Output of a DFT surrogate

Calculations on Pt₃Sn (111)/N-terminated Ti₃AlN (001) with ML-r2SCAN+rVV10 (remark: this method failed a lab check) yield a work of separation of 3.3 J/m².

With ML-r2SCAN+rVV10, we obtain for NiAl (110)/Pt₂Si (112) (remark: this method failed a lab check) a work of separation of 3.2 J/m².